According to ML-r²SCANh, Hf3GeO8 (P2/m) has an optical dielectric constant of 4.26.
At the ML-HSE06 level, Cs2Zn2(SeO4)3 (P2_13) shows an optical dielectric constant of 2.77.
According to ML-r2SCAN, K2TaVO6 (R3m) has a clamped-ion permittivity ε∞ computed with the r2SCAN functional of 4.47.
According to ML-r2SCAN, Na2HgTiSe2S2 (C2) has a clamped-ion permittivity ε∞ computed with the r2SCAN functional of 5.48.
According to ML-HSE06, Be4Fe3Cu9Se12O40 (P2_1/m) has an optical dielectric constant of 3.81.
At the ML-r²SCANh level, InSc2N3 (Cmc21) shows an optical dielectric constant of 5.96.
According to ML-HSE06, Rb6Mg2ZnSn3 (P-1) has an optical dielectric constant of 8.7.
At the ML-r2SCAN level, GdSiBO5 (P2_1/c) shows a clamped-ion permittivity ε∞ computed with the r2SCAN functional of 3.33.
At the ML-r²SCAN and r²SCAN+rVV10 level, HfAlSnSe4 (C2/m) shows an optical dielectric constant of 9.3.
At the ML-r2SCAN level, In4SbP3 (Amm2) shows a clamped-ion permittivity ε∞ computed with the r2SCAN functional of 11.6.
According to ML-r²SCAN and r²SCAN+rVV10, Sr4Mg6Sb10Te25 (P21/m) has an optical dielectric constant of 14.2.
According to ML-HSE06, AgPS2 (C2/c) has an optical dielectric constant of 6.09.
At the ML-HSE06 level, In4NiPdSe4S4 (P2_1) shows an optical dielectric constant of 6.94.
At the ML-HSE06, on the structure from r²SCANh level, Li2Zn3O4 (I-43m) shows a high-frequency dielectric constant (HSE06) of 3.41.
At the ML-HSE06 level, CaLaFeSnO6 (Pc) shows an optical dielectric constant of 4.42.
At the ML-r²SCAN+U and PBEsol+U level, Sc3PO6 (P422) shows an optical dielectric constant of 4.46.
At the ML-HSE06 level, Al7HfTa16O48 (Fmmm) shows an optical dielectric constant of 5.31.
According to ML-r2SCAN, Ba2Mg10Nb3As9N4 (Imm2) has a clamped-ion permittivity ε∞ computed with the r2SCAN functional of 8.9.
At the ML-HSE06 level, K(NH3)NH2 (Pnma) shows an optical dielectric constant of 2.40.
At the ML-r2SCAN level, RaBa12O6(O2)7 (I4/mmm) shows an optical dielectric constant of 3.70.
According to ML-HSE06, on the structure from r²SCAN+U+rVV10, KNaAlFeCl7 (R3) has a high-frequency dielectric constant (HSE06) of 2.62.
According to ML-r2SCAN, Al24SnGe4TcO48 (Cm) has a clamped-ion permittivity ε∞ computed with the r2SCAN functional of 3.25.
According to ML-HSE06, InAlTe2 (I4/mcm) has an optical dielectric constant of 11.4.
According to ML-r2SCAN, CuGaOS (Cc) has an optical dielectric constant of 6.71.